# Output of a DFT surrogate for known or invented materials (not simulated directly)

Calculations on the (10-2) surface of LiRh6In5 (space group P2/m) with ML-PBEsol yield a work function Φ of 4.43 eV.
With ML-r2SCAN, we obtain for non-crystalline Si₂₇.₅Ta₇.₈O₄₅.₃N₁₉.₄ (remark: a learned potential made the glass) a formation energy of -2.25 eV per atom.
With ML-r2SCAN with HSE06's shift, we obtain for non-crystalline silver-indium-germanium-selenium (21 at.% Ag, 19 at.% In, 43 at.% Ge and 17 at.% Se) (remark: a learned potential made the glass; this method failed a lab check) an estimated Tauc band gap of 0.29 eV.
With ML-r2SCAN, we obtain for Zr₂Ca₃O₇ (space group I4/mmm) (temperature: 300) a lattice contribution to the thermal conductivity at room temperature (directional average, single isotope per element, r2SCAN + BTE) of 2.38 W m⁻¹ K⁻¹.